Approximate values: calculated results with some random noise added.

Estimated migration barrier (in all three dimensions) for Ti migration by the interstitial mechanism in Y2O3 (Ia-3, bixbyite, charge +2, unpaired electrons: 2) (approximate r2SCAN meta-GGA): about 2.4 eV.
We consider Ge hopping between interstitial positions in hexagonal gallium nitride (GaN) (P6_3mc, hexagonal, wurtzite, q=+2), for which the approximate r2SCAN meta-GGA migration barrier (within the (0 0 1) plane) is 0.71 eV.
The migration barrier (along [0 1 0]) for Li hopping between interstitial positions in orthorhombic yttrium fluoride (YF3) (Pnma, orthorhombic, orthorhombic, q=+1), according to approximate r2SCAN meta-GGA, is about 1.82 eV.
The approximate HSE06 hybrid DFT functional places the migration barrier (in all three dimensions) for diffusion of Sc-site Ga via Sc vacancies in cubic scandium oxide (Sc2O3) (Ia-3, cubic, bixbyite, q=-3) at about 2.17 eV.
According to approximate r2SCAN meta-GGA, the migration barrier (in all three dimensions) for diffusion of Cu-site Ta via Cu vacancies in cubic Cu (Fm-3m, cubic, fcc) equals 0.61 eV.
